Estimates, from a fitted model

Table. ML-estimated electron work function [eV].
SSr₂O₅: 4.22
Nd₀.₄Mn₀.₆Br₆: 5.47
ScTe₂: 5.10
SbSe2: 5.14
CsSrVO4: 3.80
CdHg4Zr6O6Br4N6: 4.97
Tl₀.₉₄Sn₀.₀₆: 3.93
CsErZnS3: 3.72